Machine-learning estimates, not calculations

{"compound": "Fm-3m Au(111) on F-43m CuI(111)A", "method": "surrogate r2SCAN+rVV10", "remark": "this method failed a lab check: work of separation", "work of separation W_sep [J m⁻²]": 0.86}
{"compound": "Pnma GdScO3(100) with a P6/mmm NbB2(11-20) overlayer", "method": "surrogate r2SCAN+rVV10", "remark": "this method failed a lab check: work of separation", "work of separation W_sep [J m⁻²]": 1.73}
{"compound": "C2/m NbSb2(20-1) with a Pm-3m ErMg(100) overlayer", "method": "surrogate r2SCAN+rVV10", "work of separation W_sep [J m⁻²]": 2.65}
{"compound": "Pbcn FeAl3Si2(001) with a P63/mmc Lu(0001) overlayer", "method": "surrogate r2SCAN+rVV10", "work of separation W_sep [J m⁻²]": 3.25}